Estimated by a model fitted to DFT

{"compound": "InGaZnO4", "space_group": "#10", "system": "complex of an In-site vacancy and Al on the In site, an ordered alloy", "method": "ML-DFT-HSE06", "E_bind ((Al(In)-V(In)) (q = +1) from Al(In) (q = +1) + V(In) (q = 0), positive if bound) [eV]": 0.84}
{"compound": "α-quartz SiO2", "space_group": "#154", "system": "complex of an O-site vacancy and Ba on the Si site", "method": "surrogate DFT-HSE06", "E_bind (neutral pair from neutral constituents, positive if bound) [eV]": 6.13}
{"compound": "3C-SiC", "space_group": "#216", "system": "complex of In on the C site and antisite C on the Si sublattice", "method": "surrogate DFT-HSE06", "E_bind (Fermi level at the conduction band minimum, positive if bound) [eV]": 1.82}
{"compound": "α-Al2O3", "space_group": "R-3c", "system": "Cu on Al's site next to P on Al's site", "method": "ML-DFT-HSE06", "E_bind ((Cu(Al)-P(Al)) (q = +2) from Cu(Al) (q = 0) + P(Al) (q = +2), positive if bound) [eV]": 0.6}